Neural-network predictions for possibly hypothetical materials (not first-principles results).

* Ba3Cu2Te6Mo3Au (No. 11): ML-r2SCAN+rVV10 R at λ = 633 nm 36.8 %
* Ra6Sr2SbP6Au4 (No. 115): ML-r2SCAN meta-GGA modulus of hydrostatic compression 45 GPa
* Nb3TiN (No. 12): ML-r2SCAN meta-GGA atomization energy per atom 6.46 eV per atom
* CaSr3Sn2 (No. 26): ML-r2SCAN shifted to the HSE06 gap double refraction at long wavelengths 0.091
* Hf3Zn3Ni4S4O24 (No. 4): ML-r2SCAN+U energy offset ΔE to the next same-spin valence band 0.012 eV
* Ta4Mn7Cr6Ga3 (R-3m): ML-r2SCAN meta-GGA elastic stiffness constant C11 246 GPa
* SrMgAu4Sn2 (P1): ML-r2SCAN meta-GGA elastic stiffness constant C12 52 GPa
* Sr6Ta10Ni9Ru5 (No. 166): ML-r2SCAN meta-GGA R at λ = 550 nm 50.1 %
* MgPtF6 (No. 8): ML-r2SCAN+U mean vibrational frequency 322 cm^-1
* AgCa2GaO4 (No. 121): ML-r2SCAN meta-GGA effective e_33 along the optimum direction 0.82 C/m2
* Nd2CoO4 (P42/ncm): ML-r2SCAN meta-GGA (remark: 4f moments left out) net spin moment 0.000 Bohr magnetons per atom
* La3YN4 (No. 5), neutral Y-site vacancy (VY), under yttrium-rich conditions: ML-r2SCAN meta-GGA formation energy of the unrelaxed defect 10.5 eV
* tetragonal SrWO4(001)/orthorhombic CdP2(110) junction, coincidence cell 3: ML-r2SCAN+rVV10 with HSE06 band edges conduction-band edge of SrWO4 above that of CdP2 0.12 eV
* Cs2NaAlH6 (Fm-3m): ML-HSE06 hybrid DFT predicted energy gap including spin-orbit interaction 3.49 eV
* CsRbNb2Se6 (No. 2): ML-r2SCAN+rVV10 density-of-states mass m_d* for holes 2.49 m_e
* La2NdH9 (P4/mmm): ML-r2SCAN meta-GGA percentage of solar radiation absorbed by an opaque slab 72.0 %